Surrogate-model predictions

Fm-3m Au(111) on Fm-3m ScS(100); ML-estimated r2SCAN+rVV10; work of separation (WoS): 1.8 J/m^2
Ga (010) on Ta-ended TaN (0001) (tungsten carbide structure); ML-estimated r2SCAN+rVV10 (remark: this method has passed no lab check, and failed one on pairs that react); interfacial cleavage energy: 4 J/m^2
PbSe (100) [Fm3̄m] covered by Ca₄Al₆O₁₃ (100) [I4̄3m]; ML-estimated r2SCAN+rVV10; work of separation (WoS): 0.7 J/m^2
ZnGa₂O₄ (111) [Fd3̄m] covered by Ag (110) [Fm3̄m]; ML-estimated r2SCAN+rVV10 (remark: this method failed a lab check: work of separation); work of separation (WoS): 1.8 J/m^2
TiRu (111) [Pm3̄m] covered by CuAl₂ (211) [I4/mcm]; ML-estimated r2SCAN+rVV10; work of separation (WoS): 4.6 J/m^2
Pd(001) on TiSi2(001) (C54 structure); ML-estimated r2SCAN+rVV10 (remark: this method has passed no lab check, and failed one on pairs that react); interfacial cleavage energy: 4.5 J/m^2
Ag(111) on CoSi(110) (FeSi structure); ML-estimated r2SCAN+rVV10 (remark: this method has passed no lab check, and failed one on pairs that react); interfacial cleavage energy: 2.1 J/m^2
Al(001) on Si3N4(0001) (α-silicon nitride structure); ML-estimated r2SCAN+rVV10 (remark: this method failed its lab check); interfacial cleavage energy: 2 J/m^2
Mg₃Sb₂ (101̄1) [P3̄m1] covered by LaS (100) [Fm3̄m]; ML-estimated r2SCAN+rVV10 (remark: this method failed a lab check: work of separation); work of separation (WoS): 0.9 J/m^2
Sn (101) [I4₁/amd] covered by NbAs (101) [I4₁md]; ML-estimated r2SCAN+rVV10; work of separation (WoS): 1.7 J/m^2
R-3m NaTmS2(10-14) on Fm-3m SrSe(100); ML-estimated r2SCAN+rVV10; work of separation (WoS): 0.5 J/m^2
VIr₃ (100) [Pm3̄m] covered by Ti₂C (100) [Fd3̄m]; ML-estimated r2SCAN+rVV10; work of separation (WoS): 5 J/m^2
GaN (110) [F4̄3m] covered by YAg (110) [Pm3̄m]; ML-estimated r2SCAN+rVV10 (remark: this method failed a lab check: work of separation); work of separation (WoS): 2.4 J/m^2
C (110) [Fd3̄m] covered by ZnSnF₆ (011̄2) [R3̄]; ML-estimated r2SCAN+rVV10; work of separation (WoS): 0.5 J/m^2
CaAgP (101̄0) [P6̄2m] covered by La₂O₂Te (101) [I4/mmm]; ML-estimated r2SCAN+rVV10; work of separation (WoS): 1.4 J/m^2
PbSe (110) [Fm3̄m] covered by YIr₂ (110) [Fd3̄m]; ML-estimated r2SCAN+rVV10 (remark: this method failed a lab check: work of separation); work of separation (WoS): 2.2 J/m^2
CdSe (100) [F4̄3m] covered by ZrAl₃ (001) [I4/mmm]; ML-estimated r2SCAN+rVV10 (remark: this method failed a lab check: work of separation); work of separation (WoS): 1.3 J/m^2
CoAl (110) on B-ended ReB₂ (0001) (rhenium diboride structure); ML-estimated r2SCAN+rVV10 (remark: this method has passed no lab check, and failed one on pairs that react); interfacial cleavage energy: 3.3 J/m^2
MnBi (101̄0) [P6₃/mmc] covered by TaN (101̄0) [P6̄m2]; ML-estimated r2SCAN+rVV10; work of separation (WoS): 1 J/m^2
Cd (0001) on NbC (110) (rock salt structure); ML-estimated r2SCAN+rVV10 (remark: this method has passed no lab check, and failed one on pairs that react); interfacial cleavage energy: 2.1 J/m^2
SrN₂O₆ (100) [Pa3̄] covered by HfGe₂ (010) [Cmcm]; ML-estimated r2SCAN+rVV10 (remark: this method failed a lab check: work of separation); work of separation (WoS): 3.6 J/m^2
Pnma SrRuO3(100) on P-421c Pd4Se(100); ML-estimated r2SCAN+rVV10; work of separation (WoS): 2.1 J/m^2
FeSi (110) [P2₁3] covered by YPt₂ (110) [Fd3̄m]; ML-estimated r2SCAN+rVV10 (remark: this method failed a lab check: work of separation); work of separation (WoS): 3.2 J/m^2
ErAs (100) [Fm3̄m] covered by Y₂BiO₂ (001) [I4/mmm]; ML-estimated r2SCAN+rVV10; work of separation (WoS): 1.7 J/m^2